At the ML-r2SCAN level, Sc₄Rh₂AuIn (R3̄m) shows a plasma energy ħω_p of 4.43 eV.
According to ML-r2SCAN, ZrTaRu₂PbAu₄ (P4/n) has a plasma energy ħω_p of 3.14 eV.
At the ML-r2SCAN level, ZrAu₈Sb₂ (Immm) shows a plasma energy ħω_p of 4.07 eV.
According to ML-r2SCAN, AsTeSe (Pm) has a plasma energy ħω_p of 3.07 eV.
According to ML-r2SCAN, La₃Y₄Fe₂ (C2/m) has a plasma energy ħω_p of 1.78 eV.
According to ML-r2SCAN, Sr₆Sc₂Zn₁₅Ga₂Pd₈ (R3̄m) has a plasma energy ħω_p of 3.31 eV.
At the ML-r2SCAN, from the Fermi surface level, Ca₃Pd₃Sn₈ (C2/m) shows a ⟨ωp⟩ of 3.46 eV.
At the ML-r2SCAN+rVV10 level, Sc₂Bi₃SbSe₆ (P4/mmm) shows a plasma energy ħω_p of 3.61 eV.
At the ML-r2SCAN level, La₂IrRhGa (P4/nmm) shows a plasma energy ħω_p of 2.74 eV.
According to ML-r2SCAN, beta-LaYbS₃ has a plasma energy ħω_p of 0.27 eV.
At the ML-r2SCAN level, Pd₃ZnIn₂ (P4/mmm) shows a plasma energy ħω_p of 7.27 eV.
According to ML-r2SCAN, Ba₈Mg₂C (C2/m) has a plasma energy ħω_p of 1.30 eV.